compound  space group  case  method  remark  result
Cu3VSe2S2  Cmm2, No. 35  -  ML-G0W0 with spin-orbit coupling  -  predicted bandgap energy 1.72 eV
CdO (cadmium oxide)  R3m, No. 160  As at the O position  ML-HSE06 hybrid DFT  further charges may be stable  (0/-) thermodynamic transition level above the valence band edge 1.32 eV
lead hafnium titanium oxide Pb5Hf2Ti3O15  P1, No. 1  -  ML-HSE06 hybrid DFT  -  formation energy -2.44 eV per atom
junction between AlxGa1−xP (x = 0.75) and InxGa1−xSb (x = 0.1875), strained to In0.5Al0.5P (001)  -  -  ML-HSE06 with spin–orbit coupling  this method failed a lab check  E_c(In0.1875Ga0.8125Sb) - E_c(Al0.75Ga0.25P) 0.22 eV
magnesium mercury selenide Mg2HgSe3  Cmc21, No. 36  -  an ML model of a calculation of effective masses (r2SCAN on HSE06's structure, without spin-orbit coupling)  -  mean hole effective mass m_h* 1.32 m_0
intermetallic TaMg2  Cmcm, No. 63  -  ML-r2SCAN meta-GGA  -  shear elastic modulus 40.1 GPa
Pd in the Mo matrix (T = 550 K)  -  -  ML-r2SCAN meta-GGA  -  grain-boundary segregation free energy ΔG_seg -1.18 eV
CdS (0001) contacted by Fe3Si  -  -  ML-r2SCAN meta-GGA  -  energy per unit interface area 1.62 J m-2
CaAg2Au  I4/mmm  -  ML-r2SCAN meta-GGA  -  formation energy -0.33 eV per atom
Al2PaSe4  C2/m  -  ML-r2SCAN meta-GGA  -  formation energy -1.12 eV per atom
Cd on amorphous ZrO2 with 7 O/nm² between them  -  -  ML-r2SCAN meta-GGA  a learned potential made the glass; this method failed a lab check  EWF 4.90 eV
cubic Ag (111) grown on tetragonal MgF2 (101)  -  -  ML-r2SCAN+rVV10  this method failed a lab check  separation work 0.46 J m-2
intermetallic Hf5Ga3  C2/c, No. 15  (011) surface plane  ML-r2SCAN meta-GGA  -  E_vac − E_F 3.88 eV
GeH3Cl (chlorogermane)  Cmc21, No. 36  -  ML-r2SCAN+rVV10  -  electron effective mass m* 0.69 m_0
NaMgZn2GaO5  P-1  -  ML-r2SCAN meta-GGA  -  predicted bandgap energy 2.43 eV
LaY(BO3)2  Pmn21, No. 31  -  ML-HSE06 hybrid DFT  -  predicted bandgap energy 6.62 eV
WMnO2F2  P2/c, No. 13  -  ML-r2SCAN+U  -  shear elastic modulus 42.1 GPa
tetragonal TiSb2 (110) on an orthorhombic MgTi2O5 (001) substrate  -  -  ML-r2SCAN+rVV10 with HSE06 band edges  this method failed a lab check  Φ_Bn 0.61 eV
ZnICl  Cmmm, No. 65  -  ML-r2SCAN meta-GGA  -  predicted bandgap energy 3.48 eV
a-Te58In22Ge12As8  -  -  ML-r2SCAN+rVV10  a learned potential made the glass  dens. 5.61 g cm⁻³
intermetallic CaPtSn3  Cmmm, No. 65  (110) surface plane  ML-BEEF-vdW, on RPBE's structures  -  E_ads(O) from BEEF-vdW -0.64 eV
LaSc3O6  Ia-3  -  ML-HSE06 hybrid DFT  -  high-frequency dielectric constant 4.00
Pb2CaTeO6  P21/c  -  ML-HSE06 hybrid DFT  -  high-frequency dielectric constant 4.60
molybdenum cobalt phosphide Mo9Co7P6  P-1, No. 2  (001) surface plane  ML-BEEF-vdW, on RPBE's structures  -  E_ads(O) from BEEF-vdW -1.00 eV